# Machine-learning estimates for real and hypothetical materials (not simulated directly)

| formula | method | remark | ΔE_f [eV/atom] |
|---|---|---|---|
| amorphous C95Ga5 oxide | ML-r2SCAN+rVV10 | a learned potential made the glass | -2.09 |
| amorphous B54Si46 oxynitride with 44% N | ML-r2SCAN+rVV10 | a learned potential made the glass | -1.87 |
| amorphous Mg50Si50 oxynitride with 42% N | ML-r2SCAN+rVV10 | a learned potential made the glass | -2.18 |
| a-Sn39N7H54 (mass density 2.091 g cm⁻³) | ML-r2SCAN+rVV10 | a learned potential made the glass | 0.01 |
| a-Ta47Sb25S28 | ML-r2SCAN+rVV10 | a learned potential made the glass | -0.38 |
| amorphous 43SiO2·33ZrO2·15TiO2·9ZnO | ML-r2SCAN+rVV10 | a learned potential made the glass | -3.14 |
| amorphous Fe62La29Co9 alloy | ML-r²SCAN | a learned potential made the glass | 0.12 |
| a-Zr0.63Ta0.2Al0.17O1.249N0.51 | ML-r2SCAN+rVV10 | a learned potential made the glass | -2.88 |